Approximate values: calculated results with some random noise added.

Entry for tantalum-vacancy-assisted migration of tantalum-site tin in bcc elemental tantalum: approximate DFT (r2SCAN) dopant–vacancy binding energy (positive for a bound pair) = 0.30 eV.
When In migration by the vacancy mechanism in CdTe (F-43m, zinc-blende, on Cd's site, paired with a vacancy of Cd, charge -1) is treated with approximate DFT (r2SCAN), the 3D migration barrier is about 0.91 eV.
The table lists the approximate DFT (r2SCAN) 3D migration barrier for silicon-vacancy-assisted migration of silicon-site nitrogen in diamond-cubic elemental silicon (singly negative, unpaired electrons: 2) as 2.87 eV.
Turning to the Ru (11-24) grain boundary with S at interstitial site 2, the approximate DFT (r2SCAN) segregation energy per point defect amounts to about -1.97 eV.
In the approximate r²SCAN+rVV10 with HSE06 band edges description of the hexagonal niobium nitride (10-10)/rhombohedral indium monoselenide (0001) contact (remark: this method failed a lab check: a barrier's change between two metals on one substrate), the ΦBn is 0.77 eV.
Approximate hybrid DFT (HSE06) 3D migration barrier for zirconium diffusing interstitially in bixbyite scandium sesquioxide (net charge +4): about 2.99 eV.
Based on approximate LDA (VASP, on a learned potential's structure), the segregation energy per point defect for a (10-14) grain boundary in Ru, second form, with O in hole 2 is estimated at about -2.22 eV.
[approximate DFT (r2SCAN)] The GB segregation free energy for Sr in Co at 400 K is -3.0 eV.
We consider 1L-PtS2 supported on palladium(100) (remark: this method failed a lab check: a barrier's change between two contacts, against spectra), for which the approximate r²SCAN+rVV10 with HSE06 band edges ΦBn is 0.93 eV.
Entry for Te incorporated on the P sublattice at the In0.5Al0.5P-on-In0.5Ga0.5P(001) interface (1.55×10¹⁴ cm⁻²): approximate DFT (r2SCAN) dopant energy on the P sublattice deep inside In0.5Al0.5P, relative to the primary interface site = about 0.08 eV.
Within the approximate hybrid DFT (HSE06) approximation, the metastable (-2/-3) triple acceptor level below the conduction band for the aluminum–tantalum complex (Al_Hf–Ta_Hf) in ordered Hf0.5Zr0.5O2 (Pc, long-range-ordered alloy) takes the value about 0.13 eV.
Estimated CBO (YOI − Mo0.5W0.5Te2) for YOI on Mo0.5W0.5Te2 (approximate r²SCAN+rVV10 with HSE06 band edges): about 1.28 eV.
Question: For cadmium sitting on gallium or indium sites where the In0.5Ga0.5P layer meets the underlying GaAs(001) (1.56×10¹⁴ cm⁻²), what is the impurity transfer energy from bulk GaAs to bulk In0.5Ga0.5P in approximate DFT (r2SCAN)? Answer: -0.1 eV.
For a Σ5(210) grain boundary in Cu with C in hole 1, in a 2-fold cell, approximate r²SCAN (VASP, on a learned potential's structure, coarse mesh) gives the segregation energy per point defect as -0.9 eV.
With approximate r²SCAN+rVV10 with HSE06 band edges, the ΦBp for P63/mmc Hf(10-11) on P21/c As2Se3(010) (remark: this method failed a lab check: a barrier's change between two metals on one substrate) is about 1.14 eV.
